| formula | space group | theory | remark | result |
|---|---|---|---|---|
| Tl₁₆Cd₇Sn₈HgI₄₈ | P1̄ | ML-r²SCAN+rVV10 | - | c-axis hole effective mass 1.87 m₀ |
| WAl6Te | Pm-3 | ML-r2SCAN | - | Im ε_inter at ħω = 1 eV 18.4 |
| Ag3ReBr2F6 | C2/m | ML-r2SCAN | - | mean-field estimate of the ordering temperature 28 K |
| NbRh3 on Si(111) | - | ML-r²SCAN with HSE06 band edges | this method failed a lab check | φBp 0.48 eV |